| compound | space group | system | functional | remark | result |
|---|---|---|---|---|---|
| C16H18F2Ni4 | P-1 | - | ML-r2SCAN+rVV10 | - | electron band mass 6 m_0 |
| Tc (10-10) on a NaCl (100) substrate | - | - | ML-r2SCAN+rVV10 with HSE06 band edges | this method failed a lab check | electron Schottky barrier 2.1 eV |
| glassy Al-La-Ta-Si-O (cation ratio Al:La:Ta:Si = 62:23:9:6) | - | - | ML-DFT (r2SCAN) | a learned potential made the glass | formation energy E_f -3.3 eV per atom |
| amorphous SiO2/HfO2 with a dipole layer of U oxide | - | - | ML-DFT (r2SCAN) | a learned potential made the glass; this method failed a lab check; the HfO2 is largely crystalline | gate threshold voltage shift -0.26 V |
| Y5O7 | C2/m | - | ML-r2SCAN, quasi-harmonic to first order | - | mean linear thermal expansion coefficient at room temperature from r2SCAN 9 10⁻⁶/K |
| AlBS2 | Pna2_1 | - | ML-hybrid DFT (HSE06) | - | estimated bandgap 2.7 eV |
| Ti2RhAlLi2O8 | Pma2 | - | ML-DFT (r2SCAN) | - | G-modulus 75 GPa |
| glassy Al17.7Hf12.8Ti8.2Y2.5O31.7N27 | - | - | ML-r2SCAN+rVV10 | a learned potential made the glass | dens. 6.0 g cm⁻³ |
| In2Ba3Sb4 | Pnnm | F at an interstitial site (F_i) | an ML model of the study of a defect (r2SCAN+rVV10, against HSE06's band edges) | further charges may be stable | ΔH_f of the defect at E_F = E_VBM + E_g/2 in its most favorable growth limit 0.9 eV |
| amorphous Al60Ti30Si7Zn3 oxide | - | - | ML-r2SCAN+rVV10 | a learned potential made the glass | ΔE_f -3.2 eV per atom |
| Mg2BO4H | P2_1 | temp. 300 K | ML-DFT (r2SCAN) | - | isotopically pure κ_ph 7 W/m·K |
| ordered MgTe0.5S0.5 | R3m | - | ML-HSE06+D3 | - | estimated bandgap 2.4 eV |
| Pt (111) on a cubic CdS (100) substrate, lattice match 2 | - | - | ML-r2SCAN+rVV10 | this method failed a lab check | work of separation W_sep 2.2 J/m2 |
| NbCoBa4O8 | Cmmm | - | ML-DFT (r2SCAN) | - | estimated bandgap 1.0 eV |
| LaPt2P2 | I4/mmm | (103) surface | ML-RPBE | - | DFT-RPBE adsorption energy E_ads of O -0.7 eV |
| CaIn2Ga4 | Cmcm | (010) surface | ML-DFT (r2SCAN) | - | surface energy per unit area 0.6 J/m2 |